Calculated results with some random noise added

With approximate HSE06, we obtain for Ta on the Hf sublattice and a single Si atom replacing Hf side by side in polar orthorhombic HfO2 (remark: some electrons of Si_Hf–Ta_Hf(-6) may be the host's own; Si_Hf–Ta_Hf(-6) may not be converged; some electrons of Si_Hf–Ta_Hf(-7) may be the host's own; Si_Hf–Ta_Hf(-7) may not be converged; the host may rearrange around Si_Hf–Ta_Hf(-6)) a ε(-6/-7) above the valence band maximum of 5.98 eV.
Calculations on a nearest-neighbor pair of an extra, interstitial O atom and F replacing an O atom in Hf0.5Zr0.5O2 in hafnia's polar orthorhombic form, with Hf and Zr in alternate (001) planes with approximate HSE06 (remark: the host may rearrange around F_O–O_i(+1); F_O–O_i(-1) has rearranged away from the named sites) yield a transition level above valence band (+1/-1) of 2.23 eV.
With approximate r2SCAN, we obtain for Al_Si + V_Si complex in the -1 charge state in SiC (3C) (remark: The program warned of excitonic_instability at the lowest form or on the highest hop, so an electronic state may not be the lowest; At the highest saddle the closed shell isn't the lowest electronic state; If the spin changes on the way, to 2 unpaired electrons, the barrier in r2SCAN could be as low as 4.79 eV; If the spin changes on the way, to 2 unpaired electrons, the barrier in HSE06 could be as low as 5.42 eV) a migration barrier (in all three dimensions) of 5.69 eV.